This document contains no calculations or measurements, only machine-learned estimates of what each named method would give. Some random noise has been added.

The ML-r2SCAN meta-GGA interface segregation energy for substitutional C at the interface that Ge(110) forms with Hf₅Si₃ (remark: an idealized interface) is about -1.8 eV.
The entry for the defect in elemental silicon-I made by adding Zn at an interstitial site to a vacancy decorated with three Zn on adjacent substitutional sites records the ML-HSE06 hybrid DFT trap binding energy (last interstitial only, all species neutral, positive if trapped) as 3.11 eV.
Entry for C at a site normally held by Si at the interface between RuO₂ and SiGe(001) (remark: an idealized interface): ML-r2SCAN meta-GGA segregation energy (minimum dopant energy over interface sites minus its energy within the semiconductor) = -0.7 eV.
Going by ML-HSE06 hybrid DFT, the binding energy for neutral pair from neutral constituents (positive if bound) for Cr on Si's site next to La on Ge's site in zinc-blende SiGe (F-43m, an ordered alloy) should be about 2.6 eV.
In this work, the relaxed work of adhesion for a layer of Ag(111) on a substrate of Ta₃N₅(110) with O at 8.9 atoms per nm² sandwiched between them (remark: this method failed its lab check) at the ML-r²SCAN+rVV10 level is 1.60 J/m^2.
The entry for Ni(111)/N-terminated Ta₂N(1̄21̄1) with 4.9 atoms/nm² of S between film and substrate (remark: not checked against measurements) records the ML-r2SCAN meta-GGA separation energy per unit area (after relaxation, impurity kept on the side that minimizes the energy) as 1.8 J/m^2.
Q: What is the ML-r2SCAN meta-GGA bulk-to-interface transfer energy (dopant energy at the best interface site minus that in the semiconductor) for S occupying one Si site placed at the Sn-on-Si(111) interface (remark: an idealized interface)? A: -2.09 eV.
In the case of the interface between Ag(001) and β-gallia-structured Ga₂O₃(100) containing 0.78 ML of Ti (remark: not checked against measurements), the relaxed work of separation from ML-r2SCAN meta-GGA is about 1.6 J/m^2.
As for Pt(111) on Ti-terminated Ti₂AlC(0001) with S at a dose of 1.2e15 cm^-2 where the two meet (remark: this method has passed no lab check, and failed one on pairs that react), the relaxed film-substrate work of separation with ML-r²SCAN+rVV10 comes out at 1.3 J/m^2.
At the ML-HSE06 hybrid DFT level, the full dissociation energy (cost of separating the cluster into a vacancy and individual dopants, all neutral) for the dopant-decorated vacancy As3AlV in diamond cubic Si (Fd-3m) is 6.2 eV.
The ML-r2SCAN meta-GGA functional places the relaxed work of separation for a film of In(101) on VB(111) with B at 1.33 monolayer coverage at the interface (remark: not checked against measurements) at 1.0 J/m^2.
The ML-r2SCAN meta-GGA number for the bulk-to-interface segregation energy of an extra Pd atom between lattice sites at the interface of SiGe(001) with an overlayer of a-SrO (remark: an idealized interface; a learned potential made the glass) is -0.5 eV.
